Estimates from a network trained on simulations for real and hypothetical materials (not simulated directly):

- CsRbZnNi2PdF10 (space group C2/c, no. 15), at T = 300 K: ML-r2SCAN+U isotopically pure lattice thermal conductivity 1.1 W/(m K)
- Ca3Au4Mg7 (space group C2/m, no. 12): ML-r2SCAN formation energy -0.5 eV/atom
- ClC (space group Cmcm, no. 63): ML-r2SCAN hole mass 1.6 m_e
- NbBi2 (space group Pnnm), (101) surface: ML-RPBE adsorption energy of C by RPBE 2.6 eV